Surrogate-model predictions

Fm-3m Co<sub>2</sub>MnAl (100)/Pa-3 PdAs<sub>2</sub> (100) interface / ML-estimated r2SCAN+rVV10 / work of separation (WoS): 2.83 J/m²